These calculated values have been blurred a little, so none is exact

approximate HSE06 run on monoclinic ZrO2 [P21/c], N on O's site next to a vacancy of O finished: binding energy (positive if they attract) (N_O(+2) + v_O(+2) → N_O–v_O(+4)) = -0.6 eV
approximate HSE06 run on alpha-aluminum oxide, Zr–Si complex (Zr_Al–Si_Al) finished: binding energy (positive if they attract) (Si_Al(+1) + Zr_Al(+1) → Si_Al–Zr_Al(+2)) = -0.44 eV
approximate HSE06 run on HfZrO₄ (HZO) [Pc], Mg–La complex (Mg_Hf–La_Hf), an ordered alloy (remark: the host may rearrange around La_Hf–Mg_Hf(+2); the host may rearrange around La_Hf(+2); the host may rearrange around Mg_Hf(+1); a lower state of Mg_Hf(+1) may be missing) finished: binding energy (positive if they attract) (Fermi level at the host's own trapped hole's level) = 1.09 eV
approximate HSE06 run on GaAs (gallium arsenide), vacancy–Be complex (V_As–Be_Ga) (remark: the host may rearrange around Be_Ga–v_As(-2); v_As can rearrange into a lower defect) finished: binding energy (positive if they attract) (Be_Ga(-1) + v_As(-1) → Be_Ga–v_As(-2)) = -0.09 eV
approximate HSE06 run on zinc-blende SiGe [F-43m], C on Si's site next to P on Ge's site, an ordered alloy (remark: C_Si–P_Ge(-1) can rearrange into a lower defect; C_Si(0) can rearrange into a lower defect) finished: binding energy (positive if they attract) (C_Si(0) + P_Ge(+1) + 2 e⁻ → C_Si–P_Ge(-1)) = 0.53 eV
approximate HSE06 run on Si (silicon), H–B complex (Hᵢ–B_Si) finished: binding energy (positive if they attract) (between neutral defects) = 1.49 eV
approximate HSE06 run on bixbyite In2O3 [Ia-3], N on O's site next to a vacancy of In finished: binding energy (positive if they attract) (between neutral defects) = 3.11 eV
approximate HSE06 run on 4H-SiC [P63mc], Ge on Si's site next to interstitial C finished: binding energy (positive if they attract) (Ge_Si(0) + C_i(+2) → Ge_Si–C_i(+2)) = 0.17 eV